formula; space group; case; functional; remark; result
tetragonal BePd₅P; P4/mmm; neutral P vacancy, P-rich regime; ML-r²SCAN; -; formation enthalpy 3.25 eV
triclinic Ge₄TeSeO₆; P-1; -; ML-r2SCAN+rVV10; without LO-TO splitting; highest Γ-point phonon frequency 858 cm⁻¹
crystalline MoAlN2 on amorphous ZrO2; -; -; ML-r²SCAN; "a learned potential made the glass; this method failed a lab check"; WF_eff 3.65 eV
monoclinic ZnInGeN₃; P2₁; -; ML-r²SCAN; -; shear modulus 83 GPa